Estimated by a model fitted to DFT

## orthorhombic Y₄C₅(100) with an AlB2-type YSi₂(10-11) overlayer
ML-estimated r²SCAN+rVV10 results
work of separation: 1.25 J/m²

## monoclinic NbSb₂(10-1) with a C15 ZrW₂(100) overlayer
ML-estimated r²SCAN+rVV10 results
work of separation: 2.89 J/m²

## B₂₇-TiB(210) with a L12 NbIr₃(100) overlayer
ML-estimated r²SCAN+rVV10 results
work of separation: 5.2 J/m²

## orthorhombic perovskite-type YAlO₃(010)–Li(110) interface
ML-estimated r²SCAN+rVV10 results
remark: this method failed a lab check: a work of adhesion's change between two substrates
work of separation: 2.96 J/m²

## P42/mnm CoGa3(111) on R-3m B(10-11)
ML-estimated r²SCAN+rVV10 results
remark: this method failed a lab check: work of separation
work of separation: 2.82 J/m²

## fcc Au(111) with a bcc Na(110) overlayer
ML-estimated r²SCAN+rVV10 results
work of separation: 1.67 J/m²

## GaSe(0001) [P6₃/mmc] with a cubic HfRu(110) overlayer
ML-estimated r²SCAN+rVV10 results
remark: this method failed a lab check: work of separation
work of separation: 1.11 J/m²

## cubic Ge(110) with an orthorhombic LaGaO₃(001) overlayer
ML-estimated r²SCAN+rVV10 results
work of separation: 1.55 J/m²

## cubic BeS(111)B with a 1T-PdTe₂(0001) overlayer
ML-estimated r²SCAN+rVV10 results
remark: this method failed a lab check: work of separation
work of separation: 0.44 J/m²

## Pm-3n W(110) on P21/m TaSe3(001)
ML-estimated r²SCAN+rVV10 results
work of separation: 2.76 J/m²

## hexagonal WN(10-10) with a cubic ZrN(100) overlayer
ML-estimated r²SCAN+rVV10 results
work of separation: 2.49 J/m²

## cubic MgAl₂O₄(100) with a cubic ScPt₃(100) overlayer
ML-estimated r²SCAN+rVV10 results
remark: this method failed a lab check: work of separation
work of separation: 2.71 J/m²

## tetragonal CuGaSe₂(103) with a hexagonal ScB₂(11-20) overlayer
ML-estimated r²SCAN+rVV10 results
remark: this method failed a lab check: work of separation
work of separation: 1.94 J/m²

## hexagonal Re(0001) with a cubic FeNi₃(100) overlayer
ML-estimated r²SCAN+rVV10 results
work of separation: 5.7 J/m²

## tetragonal HgCdTe₂(100) [zincblende (110)] with a tetragonal MgF₂(110) overlayer
ML-estimated r²SCAN+rVV10 results
work of separation: 0.52 J/m²

## tetragonal MoO₂(100) with a B20 PdGa(100) overlayer
ML-estimated r²SCAN+rVV10 results
work of separation: 1.02 J/m²

## Ir(111) on C-ended W2C(110) (ζ-Fe2N structure)
ML-estimated r²SCAN+rVV10 results
remark: this method has passed no lab check, and failed one on pairs that react
work of separation: 3.84 J/m²

## orthorhombic Pd₂B(110) with a pyrochlore Bi₂Ru₂O₇(111) overlayer
ML-estimated r²SCAN+rVV10 results
work of separation: 1.29 J/m²

## Fm-3m Pb(100) on P-3m1 Ti2O(0001)
ML-estimated r²SCAN+rVV10 results
work of separation: 2.25 J/m²

## tetragonal Sr₃SiO₅(110) with a fcc Pb(110) overlayer
ML-estimated r²SCAN+rVV10 results
remark: this method failed a lab check: work of separation
work of separation: 0.75 J/m²

## cubic K₂Se(111) with a cubic TaIr₃(110) overlayer
ML-estimated r²SCAN+rVV10 results
remark: this method failed a lab check: work of separation
work of separation: 0.87 J/m²

## antifluorite Rh₂P(110) with a hexagonal Be(10-10) overlayer
ML-estimated r²SCAN+rVV10 results
work of separation: 3.39 J/m²

## tetragonal ThOS(001) with a half-Heusler VFeSb(100) overlayer
ML-estimated r²SCAN+rVV10 results
work of separation: 2.16 J/m²

## cubic BaS(100) with a β-Ta₂N(10-10) overlayer
ML-estimated r²SCAN+rVV10 results
remark: this method failed a lab check: work of separation
work of separation: 1.37 J/m²